LaCuSb2O5 (Amm2) by ML-r2SCAN+rVV10 → effective mass of electrons 0.6 m_0
Mg6GaSi2(01-11) slab (P-3m1) by ML-r²SCAN → vacuum work function 3.5 eV
amorphous Ga13Ge5Se82 by ML-r2SCAN+D3 (remark: a learned potential made the glass) → predicted band gap excluding tail states 1.4 eV
Li4Sc3SbSe8 (R-3m) by ML-r²SCAN → effective mass of electrons 0.8 m_0
film of Sn(100) on La-terminated La2SiO5(010) by ML-r2SCAN+rVV10 (remark: this method failed a lab check) → work of separation W_sep 0.6 J/m2
crystalline TiAlC2 in contact with Al2O3 by ML-r²SCAN (remark: a learned potential made the glass) → W_sep (unrelaxed) 3.0 J/m2
Ca4ZnSe5 (P3m1) by ML-HSE06 → predicted bandgap energy 2.3 eV
film of Sr(111) on LiGaO2(100) by ML-r2SCAN+rVV10 with HSE06 band edges → n-type Schottky barrier 0.7 eV
Ba4FeAsO8 (C2/m) by ML-r2SCAN+U and HSE06 → ε∞ 4.1
Fm-3m PbTe(100) on Cmcm SnSe(010) by ML-r2SCAN+rVV10 (remark: this method failed a lab check) → work of separation W_sep 0.4 J/m2
β-Ga0.75Al1.25O3/β-Al0.25In0.25Ga1.5O3 interface, strained to β-Al0.25Ga1.75O3 (−201) by an ML model of a dielectric-dependent hybrid + SOC (remark: this method failed a lab check) → conduction band step from the first layer to the second layer -1.0 eV
Ag2BeSnS4 (I-4), Li on Be's site by ML-r2SCAN with HSE06 band edges (remark: further charges may be stable) → (0/−) CTL above the VBM 0.2 eV
amorphous Ba32As20Te48 by ML-r2SCAN+rVV10 (remark: a learned potential made the glass) → formation energy -0.9 eV atom⁻¹
amorphous Mg49Al33Si9Ta9 oxide by ML-r²SCAN (remark: a learned potential made the glass) → formation energy -3.0 eV atom⁻¹
Cs16CaZn7I8Br24 (Cm) by ML-HSEsol → formation energy from the elements -1.6 eV atom⁻¹
Fd-3m TiW(111) [bcc (111)] on top of I-43d Bi4Si3O12(110), lattice match 2 by ML-r2SCAN+rVV10 with HSE06 band edges (remark: this method failed a lab check) → n-type Schottky barrier 1.9 eV